compound, space group, theory, average electron effective mass [m_e]
Li3MgNiO2F3, I4mm, ML-DFT (r2SCAN), 5.1